Approximate values from a learned model for real and hypothetical materials:

AgGaS2 in I-42d, N on S's site by ML-HSE06 (remark: further charges may be stable) => (1-/0) level relative to the valence band maximum 0.59 eV
W(110)/TiSi(210) by ML-r²SCAN+rVV10 (remark: this method failed a lab check) => reversible work per unit area to separate the interface into two free surfaces 4.38 J/m2
pyrochlore Dy₂Ge₂O₇, (210)-oriented surface, from the bulk band edges by ML-HSE06 (remark: 4f levels left out) => ionization potential 7.50 eV
Hf₆RuIr₅ in Cmmm, No. 65 by ML-r²SCAN => estimated electronic band gap 0.00 eV
Sr₃WO₆ in R3̄, No. 148 by ML-r²SCAN => electron effective mass m* 1.63 m₀
AgHg₂InS₄ in I4̄2m, No. 121, Ca on the Hg site by ML-HSE06 (remark: further charges may be stable) => (0/1+) level relative to the valence band maximum 0.01 eV
glassy Ge₂₀Si₁₁Se₂₉Te₄₀ by ML-r²SCAN+D3 (remark: a learned potential made the glass) => estimated band gap (tail states excluded) 1.22 eV
Sr5NiNb36O96 in Pm, neutral O vacancy, O-rich by ML-r²SCAN+U => defect formation energy 2.72 eV
NpPd₂As₂ in I4/mmm, No. 139, (103)-oriented surface by ML-RPBE => RPBE adsorption energy of H 0.30 eV
Ac₂CdMnO₆ in C2/m, No. 12 by ML-r²SCAN+U => heat of formation -2.83 eV/atom
Rb₂Pt(CO₃)₂ in C2/m, No. 12 by ML-HSE06 => estimated electronic band gap 3.16 eV
MnY₂Te₄ in P2/m, No. 10 by ML-r²SCAN+rVV10 => hole eff. mass 0.51 m₀